amorphous B0.6Hf0.4O1.7 on 4H-SiC by ML-r2SCAN with hybrid band edges, after melting in r2SCAN (remark: this method failed a lab check) => electron barrier 1.8 eV
GaN covered by a-Y₀.₇Zr₀.₃O₁.₄₁N₀.₁₆ by ML-r2SCAN with hybrid band edges (remark: a learned potential made the glass; this method failed a lab check) => electron barrier 1.4 eV
4H-SiC covered by a-Er₂Ti₂O₇ by ML-r2SCAN with hybrid band edges (remark: a learned potential made the glass; this method failed a lab check; 4f levels left out) => electron barrier -0.2 eV
4H-SiC covered by a-Nb₀.₇Y₀.₃O₂.₂ by ML-r2SCAN with hybrid band edges (remark: a learned potential made the glass; this method failed a lab check) => electron barrier -0.3 eV
1L-WSe₂ covered by a-Ti₀.₆Sn₀.₄O₂ by ML-r2SCAN with hybrid band edges (remark: a learned potential made the glass; this method failed a lab check) => electron barrier -0.4 eV
Ge covered by a-AlSmO₃ by ML-r2SCAN with hybrid band edges (remark: a learned potential made the glass; this method failed a lab check; 4f levels left out) => electron barrier 2.8 eV
InGaAs₂ covered by a-Nb₀.₆Zr₀.₄O₂.₃ by ML-r2SCAN with hybrid band edges (remark: a learned potential made the glass; this method failed a lab check) => electron barrier 1.7 eV
amorphous Si0.6Nb0.4O2.2 on Ge by ML-r2SCAN with hybrid band edges (remark: a learned potential made the glass; this method failed a lab check) => electron barrier 1.9 eV
GaN covered by a-B₂Ba₂O₅ by ML-r2SCAN with hybrid band edges (remark: a learned potential made the glass; this method failed a lab check) => electron barrier 2.0 eV
Ga₂AsSb covered by a-Al₀.₆Ta₀.₄O₁.₉ by ML-r2SCAN with hybrid band edges (remark: a learned potential made the glass; this method failed a lab check) => electron barrier 2.2 eV
4H-SiC covered by a-Ti₀.₆Ta₀.₄O₁.₆ by ML-r2SCAN with hybrid band edges (remark: a learned potential made the glass; this method failed a lab check) => electron barrier -0.3 eV
1L-WS₂ covered by a-Al₀.₆Mg₀.₄O₀.₉₅N₀.₂₄ by ML-r2SCAN with hybrid band edges (remark: a learned potential made the glass; this method failed a lab check) => electron barrier 2.2 eV